- Na₂S [Fm-3m], fluorine on the sulfur site: ML-r2SCAN with HSE06 band edges (remark: further charges may be stable) transition level above valence band (+1/0) 2.96 eV
- Al₂GaSi₁₁As₇ [C2/m], cobalt on the aluminum site: ML-r2SCAN with HSE06 band edges (remark: further charges may be stable) transition level above valence band (+1/0) 0.17 eV
- CsRbHfO₃ [C2/c], strontium on the cesium site: ML-DFT-HSE06 (remark: further charges may be stable) transition level above valence band (+1/0) 4.84 eV
- Ta₄Co₅Sb₅ [I-4], tellurium on the antimony site: ML-r2SCAN with HSE06 band edges (remark: further charges may be stable) transition level above valence band (+1/0) 1.60 eV
- LiY₂ZrON₃ [R3m], magnesium on the lithium site: ML-r2SCAN with HSE06 band edges (remark: further charges may be stable) transition level above valence band (+1/0) 2.37 eV
- Ca3ZnO4 [Cmmm], interstitial Ca: ML-DFT-HSE06 (remark: further charges may be stable) transition level above valence band (+1/0) 4.38 eV
- RaSe [Fm-3m], F on Se's site: ML-DFT-HSE06 (remark: further charges may be stable) transition level above valence band (+1/0) 2.81 eV
- BaB₂Se₄ [Cccm], selenium-site vacancy: ML-DD-RSH-CAM (remark: further charges may be stable) transition level above valence band (+1/0) 1.98 eV
- AgCdGaTe₃ [C222₁], tellurium-site vacancy: ML-r2SCAN+rVV10 with HSE06 band edges (remark: further charges may be stable) transition level above valence band (+1/0) 0.31 eV
- RbH [Fm-3m], interstitial Sn: ML-DFT-HSE06 (remark: further charges may be stable) transition level above valence band (+1/0) 2.50 eV
- Li4Mg24Zn8Hf3O40 [P1], Al on Zn's site: ML-DD-RSH-CAM (remark: further charges may be stable) transition level above valence band (+1/0) 6.53 eV
- Ba3AlF9 [Pnma], interstitial Al: ML-DFT-HSE06 (remark: further charges may be stable) transition level above valence band (+1/0) 7.02 eV
- delta-SrSiO₃, nitrogen on the silicon site: ML-r2SCAN with HSE06 band edges (remark: further charges may be stable) transition level above valence band (+1/0) 2.05 eV
- BiOF [R-3], F on O's site: ML-r2SCAN with HSE06 band edges (remark: further charges may be stable) transition level above valence band (+1/0) 3.58 eV
- SrTiSiO₅ [C2/c], niobium on the titanium site: ML-r2SCAN with HSE06 band edges (remark: further charges may be stable) transition level above valence band (+1/0) 3.74 eV
- BaSrPrNbO6 [P-1], Nb on Ba's site: ML-r2SCAN with HSE06 band edges (remark: further charges may be stable; 4f levels left out) transition level above valence band (+1/0) 4.09 eV
- antifluorite Be₂C, arsenic on the carbon site: ML-DFT-HSE06 (remark: further charges may be stable) transition level above valence band (+1/0) 1.99 eV
- Ag₃NbSe₂S₂ [Cmm2], promethium on the silver site: ML-r2SCAN+rVV10 with HSE06 band edges (remark: further charges may be stable; 4f levels left out) transition level above valence band (+1/0) 1.16 eV
- Be₂GeSiAs₄ [I-4], bismuth on the silicon site: ML-r2SCAN with HSE06 band edges (remark: further charges may be stable) transition level above valence band (+1/0) 0.80 eV
- GaSb [F-43m], silicon on the gallium site: ML-DD-RSH-CAM (remark: further charges may be stable) transition level above valence band (+1/0) 0.96 eV
- Cs2MgAuAs [Cmcm], Au vacancy: ML-r2SCAN with HSE06 band edges (remark: further charges may be stable) transition level above valence band (+1/0) 0.76 eV
- CuPN2 [I-42d], interstitial H: ML-DFT-HSE06 (remark: further charges may be stable) transition level above valence band (+1/0) 1.85 eV
- ZrS₃ [P2₁/m], fluorine on the sulfur site: ML-DFT-HSE06 (remark: further charges may be stable) transition level above valence band (+1/0) 1.91 eV
- Ca₂Sn [P-62m], calcium-site vacancy: ML-DD-RSH-CAM (remark: further charges may be stable) transition level above valence band (+1/0) 0.01 eV
- MgSiAsP [Cc], boron on the silicon site: ML-DD-RSH-CAM (remark: further charges may be stable) transition level above valence band (+1/0) 0.22 eV
- MgCd₂ZnSe₄ [I-4], aluminum on the zinc site: ML-DFT-HSE06 (remark: further charges may be stable) transition level above valence band (+1/0) 2.23 eV
- Sc₆WO₁₂ [R-3], cobalt on the scandium site: ML-r2SCAN with HSE06 band edges (remark: further charges may be stable) transition level above valence band (+1/0) 1.32 eV
- BiWSbO₆ [Pca2₁], oxygen-site vacancy: ML-DFT-HSE06 (remark: further charges may be stable) transition level above valence band (+1/0) 2.85 eV
- MgB9N [R-3m], C on N's site: ML-r2SCAN with HSE06 band edges (remark: further charges may be stable) transition level above valence band (+1/0) 0.35 eV
- Cu₂HgIn₂S₅ [Cm], tin on the indium site: ML-r2SCAN with HSE06 band edges (remark: further charges may be stable) transition level above valence band (+1/0) 0.72 eV
- RuS₂ [Pa-3], chlorine on the sulfur site: ML-DFT-HSE06 (remark: further charges may be stable) transition level above valence band (+1/0) 1.46 eV
- HgSc₂(SeO₃)₄ [P-1], oxygen-site vacancy: ML-DFT-HSE06 (remark: further charges may be stable) transition level above valence band (+1/0) 2.28 eV